Estimated by a model fitted to DFT

α-Al2O3, substitutional Fe on the Al sublattice next to Sr at an Al site
functional: estimated HSE06
binding energy (positive if they attract) (Fe_Al(0) + Sr_Al(-1) → Fe_Al–Sr_Al(-1)): 0.32 eV